Values estimated by a neural network (not calculations).

At the ML-HSE06 level, Sn on In's site in Sr3In2P4 (space group Pnnm) (remark: further charges may be stable) shows an ε(+/0) − Ev of 1.3 eV.
At the ML-DD-RSH-CAM level, Cl on O's site in Bi(HSeO3)(SeO3) (space group Cc) (remark: further charges may be stable) shows an ε(+/0) − Ev of 3.2 eV.